Predictions of a model fitted to DFT for materials that may not exist.

rhombohedral MoMnF6 in R-3
functional: ML-r²SCAN+U
heat of formation: -2.84 eV atom⁻¹

amorphous Ge8Se92
functional: ML-HSE06
remark: a learned potential made the glass
estimated gap without tail states: 2.28 eV

β-Ga2O3/β-In0.5Al0.5GaO3 interface, strained to β-Lu2O3 (010)
functional: an ML model of a dielectric-dependent hybrid with spin–orbit coupling
remark: this method failed a lab check
conduction band step from β-Ga2O3 to β-Al0.5In0.5GaO3: 0.07 eV

tetragonal HgB4As4S (100) surface in I-4
functional: ML-r²SCAN+rVV10
valence band maximum below the vacuum level: 5.27 eV

a-SiO2/(Tc,Ce)Ox/a-HfO2 (Tc:Ce = 75:25 in the interlayer)
functional: ML-r2SCAN
remark: a learned potential made the glass; this method failed a lab check; the HfO2 is largely crystalline
threshold voltage shift: -0.306 V

RbLaMo2O8 in P4/nnc, (111) surface
functional: ML-r2SCAN
surface energy γ: 0.41 J/m2

tetragonal CuYH (001) surface in P4/nmm
functional: ML-r2SCAN
surface energy γ: 0.99 J/m2

rhombohedral Zn3Tl2K2S9 in R-3m
functional: ML-r²SCAN+rVV10
effective mass of a hole (m*h): 1.65 m_0

triclinic Sr2TeCCl2F4 in P1
functional: ML-r²SCAN and HSE06
high-frequency dielectric constant ε∞: 2.84

rhombohedral SrSn2As2(0001)/monoclinic Cu2GeSe3(010)
functional: ML-r²SCAN+rVV10
remark: this method failed a lab check
separation work: 0.47 J/m2

tetragonal Ta6Sc2YB3 (100) surface in I-4m2
functional: ML-r2SCAN
E_vac − EF: 3.54 eV

orthorhombic Sr2In2O5(100)/A-type Nd2O3(0001) heterojunction
functional: ML-r²SCAN+rVV10 with HSE06 band edges
remark: 4f levels left out
valence band step from Nd2O3 to Sr2In2O5: 1.31 eV

cubic In2O3 in Ia-3, point defect Zn_{In}
functional: ML-HSE06
remark: further charges may be stable
(-/0) thermodynamic transition level above the valence band edge: 0.85 eV

BaGe0.5Ti0.5O3/KTaO3 interface, strained to SrHf0.5Sn0.5O3 (001)
functional: an ML model of a dielectric-dependent hybrid with spin–orbit coupling
remark: this method failed a lab check
valence band step from KTaO3 to BaTi0.5Ge0.5O3: 0.19 eV

tetragonal PtSr2P3 in P4/mmm
functional: ML-r2SCAN
plasma energy ħω_p: 3.95 eV

amorphous La66As26Y8 oxynitride with 29% N
functional: ML-r2SCAN
remark: a learned potential made the glass
ΔEf: -2.58 eV atom⁻¹